amorphous Al–Hf–Na–O (24.1 at.% Al, 9.8 at.% Hf, 6.9 at.% Na and 59.2 at.% O); ML-r2SCAN+rVV10 (remark: a learned potential made the glass); average cation coordination 5.1
amorphous Al65B35 oxynitride with 29% N; ML-r2SCAN+rVV10 (remark: a learned potential made the glass); average cation coordination 3.9
amorphous Zn–Ge–W–O (23.4 at.% Zn, 9.4 at.% Ge, 6.2 at.% W and 60.9 at.% O); ML-r2SCAN+rVV10 (remark: a learned potential made the glass); average cation coordination 4.5
amorphous Zn64Al24In12 oxide; ML-r2SCAN+rVV10 (remark: a learned potential made the glass); average cation coordination 4.3
amorphous Si–Sr–B–O–N (28.6 at.% Si, 5.7 at.% Sr, 3.8 at.% B, 48.2 at.% O and 13.6 at.% N); ML-r2SCAN+rVV10 (remark: a learned potential made the glass); average cation coordination 4.3
amorphous Y–Si–Li–Sr–O (22 at.% Y, 10.2 at.% Si, 5.3 at.% Li, 3.3 at.% Sr and 59.3 at.% O); ML-r2SCAN+rVV10 (remark: a learned potential made the glass); average cation coordination 5.6
amorphous La–Y–Ba–O (25 at.% La, 11.1 at.% Y, 4.9 at.% Ba and 59 at.% O); ML-r2SCAN+rVV10 (remark: a learned potential made the glass); average cation coordination 6.1
amorphous Si75Mg19Ag6 oxide; ML-r2SCAN+rVV10 (remark: a learned potential made the glass); average cation coordination 4.2
amorphous Cr68Ta19P13 oxide; ML-r2SCAN+rVV10 (remark: a learned potential made the glass); average cation coordination 4.9
amorphous Si–P–Y–O (19.8 at.% Si, 7.6 at.% P, 5.6 at.% Y and 67 at.% O); ML-r2SCAN+rVV10 (remark: a learned potential made the glass); average cation coordination 4.4
amorphous Al–Hf–Zr–O–N (19.6 at.% Al, 14 at.% Hf, 4.2 at.% Zr, 55.4 at.% O and 6.8 at.% N); ML-r2SCAN+rVV10 (remark: a learned potential made the glass); average cation coordination 5.4
amorphous Al–Ga–O (34 at.% Al, 6 at.% Ga and 60 at.% O); ML-r2SCAN+rVV10 (remark: a learned potential made the glass); average cation coordination 4.6
amorphous Ge66Ca28Al6 oxynitride with 31% N; ML-r2SCAN+rVV10 (remark: a learned potential made the glass); average cation coordination 4.8
amorphous Nb–La–O (20.6 at.% Nb, 11.1 at.% La and 68.3 at.% O); ML-r2SCAN+rVV10 (remark: a learned potential made the glass); average cation coordination 6.3
amorphous Ta–Si–O (19.3 at.% Ta, 10.8 at.% Si and 69.9 at.% O); ML-r2SCAN+rVV10 (remark: a learned potential made the glass); average cation coordination 4.9
amorphous La–Hf–Al–Y–O (12.4 at.% La, 11.7 at.% Hf, 7.9 at.% Al, 5.6 at.% Y and 62.3 at.% O); ML-r2SCAN+rVV10 (remark: a learned potential made the glass); average cation coordination 6.1
amorphous Si–Ba–O–N (31.1 at.% Si, 5.9 at.% Ba, 52.9 at.% O and 10.1 at.% N); ML-r2SCAN+rVV10 (remark: a learned potential made the glass); average cation coordination 4.5
amorphous Sn77Si15Zn8 oxide; ML-r2SCAN+rVV10 (remark: a learned potential made the glass); average cation coordination 5.5
amorphous Se75Ca20Ta5 oxide; ML-r2SCAN+rVV10 (remark: a learned potential made the glass); average cation coordination 4.6
amorphous Al–Si–Hf–O–N (33.5 at.% Al, 6.2 at.% Si, 4.4 at.% Hf, 24.6 at.% O and 31.3 at.% N); ML-r2SCAN+rVV10 (remark: a learned potential made the glass); average cation coordination 4.4
amorphous Si–Al–B–Ca–O (15.3 at.% Si, 10.3 at.% Al, 6.5 at.% B, 6.1 at.% Ca and 61.8 at.% O); ML-r2SCAN+rVV10 (remark: a learned potential made the glass); average cation coordination 4.3
amorphous Sn85Si12In3 oxide; ML-r2SCAN+rVV10 (remark: a learned potential made the glass); average cation coordination 5.6
amorphous Sr–Al–O (44.5 at.% Sr, 4.4 at.% Al and 51.1 at.% O); ML-r2SCAN+rVV10 (remark: a learned potential made the glass); average cation coordination 5.4
amorphous Ta–B–Zr–O (17.1 at.% Ta, 7.3 at.% B, 7.3 at.% Zr and 68.3 at.% O); ML-r2SCAN+rVV10 (remark: a learned potential made the glass); average cation coordination 5.3
amorphous B–Si–Al–O (20.5 at.% B, 10.2 at.% Si, 7.2 at.% Al and 62 at.% O); ML-r2SCAN+rVV10 (remark: a learned potential made the glass); average cation coordination 3.5
amorphous Zr–Bi–Te–O (21.2 at.% Zr, 12.4 at.% Bi, 1.8 at.% Te and 64.6 at.% O); ML-r2SCAN+rVV10 (remark: a learned potential made the glass); average cation coordination 5.9
amorphous Ga73Zr15Nb12 oxide; ML-r2SCAN+rVV10 (remark: a learned potential made the glass); average cation coordination 5.0
amorphous Hf–Zr–Sc–Y–O (19.8 at.% Hf, 6.6 at.% Zr, 4.9 at.% Sc, 3.5 at.% Y and 65.3 at.% O); ML-r2SCAN+rVV10 (remark: a learned potential made the glass); average cation coordination 6.4
amorphous In–Zn–Zr–O (23.1 at.% In, 14.3 at.% Zn, 4.6 at.% Zr and 58.1 at.% O); ML-r2SCAN+rVV10 (remark: a learned potential made the glass); average cation coordination 5.2
amorphous Si–Mg–Ta–O (21 at.% Si, 10.9 at.% Mg, 4.3 at.% Ta and 63.8 at.% O); ML-r2SCAN+rVV10 (remark: a learned potential made the glass); average cation coordination 4.4
amorphous P43Zr30La18Si9 oxide; ML-r2SCAN+rVV10 (remark: a learned potential made the glass); average cation coordination 5.3
amorphous Ba–Ta–Nb–O (13 at.% Ba, 10.9 at.% Ta, 10.2 at.% Nb and 65.9 at.% O); ML-r2SCAN+rVV10 (remark: a learned potential made the glass); average cation coordination 6.4